Crystal	Space group	System	Theory	Remark	Result
Al$_{24}$Ga$_7$BiN$_{32}$	Cm, no. 8	at 300 K	ML-r²SCAN	-	isotopically pure lattice thermal conductivity 47 W/(m K)
CuPd(110) on a lanthanum oxychloride (001) substrate	-	-	ML-r2SCAN+rVV10	this method failed a lab check	work of separation 0.6 J/m²
P63/mmc Ru(0001) on P4/nmm LaOCl(001)	-	-	ML-r2SCAN+rVV10 with HSE06 band edges	this method failed a lab check	electron barrier 1.8 eV
tetragonal iron platinum (100)/cubic SiC$_2$N$_4$(110) interface	-	-	ML-r2SCAN+rVV10 with HSE06 band edges	this method failed a lab check	electron barrier 2.9 eV
Y4Fe3Ge16	P4/mmm	-	ML-r²SCAN	-	shear modulus 55 GPa
SiAs$_2$Se$_7$	P1, no. 1	(1 0 $\bar{1}$) surface plane	ML-RPBE	-	adsorption energy of H by RPBE 0.4 eV
R-3m MgCN2(01-12) on Fm-3m Cs2SnCl6(100), fit 3	-	-	ML-r2SCAN+rVV10	this method failed a lab check	work of separation 0.2 J/m²
OsMoTa$_2$	Fm$\bar{3}$m, no. 225	(1 1 0) surface plane	ML-r²SCAN	-	surface energy 3.2 J/m²
RuO2 on Ge(001)	-	-	ML-r2SCAN with HSE06 band edges	this method failed a lab check	electron barrier 0.5 eV
Rh$_7$Sc$_7$Mg$_4$HfN$_{18}$	R3m, no. 160	temperature: 300	ML-r²SCAN	-	mean lattice thermal conductivity with one isotope of each element at 300 K by the Boltzmann equation in r2SCAN 18 W/(m K)
InGaAs (In fraction 0.8125)/MgSeTe (Te fraction 0.125) heterojunction, pseudomorphic on InP(001)	-	-	ML-HSE06 with spin–orbit coupling	this method failed a lab check	electron barrier from the first layer into the second 1.2 eV
BiAuKRb	Pbcm, no. 57	-	ML-r2SCAN+rVV10	-	shear modulus 9 GPa
Si$_2$CuAu$_2$P$_3$	P6$_3$/mmc, no. 194	neutral Cu monovacancy, Cu-rich	ML-r²SCAN	-	formation energy 0.7 eV
CsAgHfSe3	Pnma	(100) surface	an ML model of the study of adsorption in HSE06+D4 (starting from r2SCAN's structures)	-	adsorption energy of H by HSE06+D4 1.2 eV
trigonal lanthanum oxide (0001)/hexagonal aluminum nitride (10$\bar{1}$0) junction	-	-	ML-r2SCAN+rVV10 with HSE06 band edges	-	valence offset (film less substrate) -0.8 eV
Sn$_{0.51}$Mg$_{0.26}$Si$_{0.17}$Ga$_{0.06}$O$_{1.71}$ glass	-	-	ML-r2SCAN+rVV10	a learned potential made the glass	density 5.1 g/cm³
WMnCa$_2$O$_6$	Amm2, no. 38	(3 0 2) surface plane, from the bulk band edges	ML-r2SCAN+U	-	ionization potential 5.0 eV
AlGaAs (Al fraction 0.375)/ZnSTe (Te fraction 0.375) heterojunction, pseudomorphic on Ge(110)	-	-	ML-HSE06 with spin–orbit coupling	this method failed a lab check	hole barrier from the first layer into the second 0.4 eV
CaHfSi2O7	C2	Li on Ca's site, in the growth that favours it most	ML-r2SCAN with HSE06 band edges	further charges may be stable	formation energy with Fermi level in mid gap -0.2 eV
Co$_4$ZrHo	F$\bar{4}$3m, no. 216	(1 0 0) surface plane	ML-r²SCAN	-	surface energy 2.0 J/m²
AgAlP$_2$O$_7$	Pa$\bar{3}$, no. 205	-	ML-r2SCAN+U	-	hole mass 10 m_e
MnFeAsF9	P3m1	-	ML-HSE	-	electronic permittivity 2.2
ZnS$_{0.25}$Se$_{0.6875}$Te$_{0.0625}$/aluminum phosphide heterojunction, pseudomorphic on Al$_{0.75}$Ga$_{0.25}$P(001)	-	-	ML-HSE06 with spin–orbit coupling	this method failed a lab check	electron barrier from the first layer into the second -0.3 eV
Fe$_{23}$Y$_6$	Fm$\bar{3}$m, no. 225	(1 0 0) surface plane	ML-r²SCAN	-	adsorption energy of H by r2SCAN -0.9 eV
TmGaO$_3$	P$\bar{3}$1m, no. 162	(11$\bar{2}$4) surface plane	ML-r²SCAN	-	surface energy 1.3 J/m²
silicon(001)–NbCrN interface, with S segregation	-	-	ML-r2SCAN with HSE06 band edges	this method failed a lab check	electron barrier 0.4 eV
(Sc,Yb)O$_x$-inserted amorphous SiO$_2$/HfO$_2$ (inserted cations: 50% Sc, 50% Yb)	-	-	ML-r²SCAN	a learned potential made the glass; this method failed a lab check; the HfO2 is largely crystalline	threshold shift -0.18 V
CoSr$_2$GeO$_6$	P$\bar{1}$, no. 2	-	ML-r2SCAN+U	-	estimated band gap 0.6 eV
CaLiN	Pnma, no. 62	neutral N monovacancy, N-rich	ML-r²SCAN	-	formation energy 3.6 eV
silicon strontium oxynitride glass (Sr/(Si+Sr) = 0.12, N/(N+O) = 0.31)	-	-	an ML model of a learned potential	-	density 2.8 g/cm³
Ir$_4$CuSr$_5$O$_{18}$	P1, no. 1	O self-interstitial	ML-r2SCAN with HSE06 band edges	further charges may be stable	transition level above valence band (+1/0) 0.9 eV
SnAu$_2$BaS$_4$	C222$_1$, no. 20	Al substituting for Sn, in the growth that favours it most	ML-r2SCAN+rVV10 with HSE06 band edges	further charges may be stable	formation energy with Fermi level in mid gap 0.0 eV